film of Ru(0001) on CrB-structured NbB(010) by ML-r2SCAN+rVV10 (remark: this method failed a lab check) -> equilibrium wetting angle θeq 55 degrees